{"formula": "TiRu(111) on top of LiF(100)", "xc": "ML-r2SCAN+rVV10", "remark": "this method failed a lab check", "ideal work of separation [J/m²]": 0.7}
{"formula": "orthorhombic DySCl", "sg": "Pmmn, No. 59", "case": "(0 0 1) surface, from the bulk band edges", "xc": "ML-HSE", "remark": "4f levels left out", "VBM depth below vacuum [eV]": 7.6}
{"formula": "cubic Cs₆AlN₃", "sg": "I23, No. 197", "xc": "ML-r2SCAN+rVV10", "remark": "without LO-TO splitting", "maximum zone-center phonon frequency (no LO-TO splitting) [cm⁻¹]": 686}
{"formula": "HfSe₃(001) covered by InGaSb₂(100) [zincblende (110)], fit 2", "xc": "ML-r2SCAN+rVV10 with HSE06 band edges", "valence-band offset (InGaSb₂ minus HfSe₃) [eV]": 0.8}
{"formula": "NaP5", "sg": "Pnma", "case": "interstitial P", "xc": "ML-r2SCAN with HSE06 band edges", "remark": "further charges may be stable", "E(0/1+) - E_VBM [eV]": 0.9}
{"formula": "a-C₂₅H₇₅ (2.296 g/cm3)", "xc": "ML-r2SCAN+rVV10", "remark": "a learned potential made the glass", "E_form [eV atom⁻¹]": -0.2}
{"formula": "monoclinic Ba₇MgGa₃₂O₅₆", "sg": "C2, No. 5", "case": "(2 0 1̄) surface", "xc": "ML-r²SCAN", "VBM depth below vacuum [eV]": 5.9}
{"formula": "rhombohedral KZnF₆", "sg": "R3̄, No. 148", "xc": "ML-r²SCAN", "bulk modulus B [GPa]": 24}